According to ML-hybrid DFT (HSE06), La<sub>3</sub>TiO<sub>6</sub> (#36) has a high-frequency dielectric constant of 4.16. At the ML-hybrid DFT (HSE06) level, H<sub>25</sub>C<sub>8</sub>N<sub>2</sub>O<sub>11</sub> (#11) shows a high-frequency dielectric constant of 2.34. At the ML-DFT (r2SCAN) level, BaSrAgSb (#216) shows an electronic part of the relative permittivity at the r²SCAN level of 25.7. At the ML-hybrid DFT (HSE06) level, ZnTe<sub>2</sub> (#98) shows a high-frequency dielectric constant of 12.4.